Estimates, from a fitted model

# ML-estimated band gap [eV]; ML-estimated temperature of fusion [K]; ML-estimated ΔH_f [eV/at.]; ML-estimated thermal conductivity [W/(m K)]
Cs2Gd2Sb2Se9 (C2/m), 1.41 1067 -1.13 0.63
Ca2MgGe2Se6O, 2.59 1104 -1.35 0.93
K3Sb2I9, 2.00 772 -0.88 0.337
Na3Ta3(TmO6)2, 4.57 1846 -3.15 1.77
Rb4Mn3Zn3Sn2S12, 2.39 1147 -1.09 1.07
Cd0.3Mn0.7P2, 0.63 1270 -0.32 5.0
Cu2ZnGe0.9Sn0.1Se4 (Pmn2_1, #31), 1.38 1156 -0.44 2.39
GdCu3S2.7Se0.3, 1.63 1411 -1.02 0.95